Values estimated by a neural network for known or invented materials (not first-principles results):

Calculations on matlockite-type PbBrF(001) covered by rutile RuO2(100) with ML-r²SCAN+rVV10 yield a shortest distance across of 2.48 Å.
With ML-DFT-r2SCAN, we obtain for AlHf3N12Sc8 (Cmmm, no. 65) a vibrational free energy (200 K) of 62.8 meV/atom.
Calculations on MoN4Pb3 (R3m, no. 160) with ML-DFT-HSE06 yield a density of 8.39 g/cm³.
Calculations on Ca6La18Al5Ga4Sn15 (Immm) with ML-DFT-r2SCAN yield a plasmonic quality −ε1/ε2 at 633 nm of 0.00.